| crystal | functional | remark | ideal work of separation [J m-2] |
|---|---|---|---|
| VP (10-10) on a SnO₂ (100) substrate | ML-r²SCAN+rVV10 | this method failed a lab check | 1.70 |
| Pm-3m ScRh3(100) on P63mc BeO(11-20) | ML-r²SCAN+rVV10 | this method failed a lab check | 1.25 |